| Compound | Functional | Interface dipole [eV] |
|---|---|---|
| Pmc21 AlGaN2(100) [wurtzite (11-20)] on Cmc21 SrBi2Ta2O9(100) | ML-r2SCAN+rVV10 | -1.05 |
| monoclinic TaAs₂(201̄)/hexagonal SrP(101̄0) | ML-r2SCAN+rVV10 | 2.54 |
| orthorhombic Zn₂SnO₄(001) [spinel (100)]/orthorhombic LaScO₃(100) | ML-r2SCAN+rVV10 | 0.49 |
| rhombohedral YOF(0001)/rhombohedral Bi₂GeTe₄(0001), coincidence cell 2 | ML-r2SCAN+rVV10 | 0.04 |
| cubic GaP(111)B/hexagonal WSe₂(0001) | ML-r2SCAN+rVV10 | 0.72 |
| orthorhombic YAlO₃(001)/trigonal SrSb₂O₆(101̄1) | ML-r2SCAN+rVV10 | -0.33 |
| orthorhombic CsCuO(100)/trigonal HfSe₂(0001) | ML-r2SCAN+rVV10 | -2.36 |
| cubic NaBr(100)/tetragonal SnO₂(101) | ML-r2SCAN+rVV10 | -1.21 |
| cubic SrTiO₃(100)/trigonal CaMg₂As₂(101̄1), coincidence cell 2 | ML-r2SCAN+rVV10 | 0.07 |
| hexagonal TaB₂(0001)/cubic InAs(100) | ML-r2SCAN+rVV10 | -0.22 |
| cubic Pd₃Sn(100)/Na₂AgAs(110) [F4̄3m] | ML-r2SCAN+rVV10 | 1.83 |
| cubic PbTiO₃(100)/tetragonal Ca₄Sb₂O(001) | ML-r2SCAN+rVV10 | -0.16 |
| cubic HfPdSn(110)/tetragonal CuGaS₂(110), coincidence cell 3 | ML-r2SCAN+rVV10 | -0.56 |
| cubic RbCl(110)/cubic CsF(100) | ML-r2SCAN+rVV10 | 0.81 |
| rhombohedral CaCO₃(0001)/rhombohedral CaCN₂(011̄2) | ML-r2SCAN+rVV10 | 0.07 |
| AlB2-type ThNi₂(101̄1)/orthorhombic RuAs₂(010) | ML-r2SCAN+rVV10 | -1.64 |
| fcc Rh(100)/spinel ZnRh₂O₄(100) | ML-r2SCAN+rVV10 | -0.27 |
| cubic Nb₃Al₂C(110)/hexagonal ZnO(112̄0) | ML-r2SCAN+rVV10 | -0.48 |
| rhombohedral BiAlO₃(112̄0)/cubic ZnSe(110) | ML-r2SCAN+rVV10 | -0.68 |
| Im-3m Fe(110) on P21/c La2SiO5(100) | ML-r2SCAN+rVV10 | 2.96 |
| cubic TiRu(100)/orthorhombic CaZrO₃(010) | ML-r2SCAN+rVV10 | 1.01 |
| cubic CdSe(110)/hexagonal ZnS(101̄0) [4H polytype] | ML-r2SCAN+rVV10 | -0.30 |
| R3m BaTiO3(11-20) on P-43m Cu3NbSe4(110) | ML-r2SCAN+rVV10 | -0.68 |
| P-4m2 InGaP2(100) [zincblende (110)] on F-43m AlP(100) | ML-r2SCAN+rVV10 | -0.70 |